| formula | symmetry | functional | electronic contribution to the dielectric constant |
|---|---|---|---|
| Li7Mn5CoB2O16 | C222_1 | ML-hybrid DFT (HSE06) | 4.1 |